Q: What does an ML model of the study of adsorption in HSE06 (starting from r2SCAN+rVV10's structures) give for Y10Sn4C3(110) in I4/mmm?
A: The ΔE_H* (HSE06) is -1.11 eV.

Task: estimate the ML-RPBE result for the (10-11) surface of Co3IrGe3Sb6Se3 in R-3.
Answer: E_ads(C) from RPBE 3.37 eV

Task: estimate the ML model of the study of adsorption in HSE06 (starting from r2SCAN's structures) result for Mg2Rh2Ga(110) in P4/mbm.
Answer: ΔE_H* (HSE06) -0.72 eV

Q: What does ML-RPBE give for Ba6IrGa(101) in Pm?
A: The E_ads(H) from RPBE is -0.57 eV.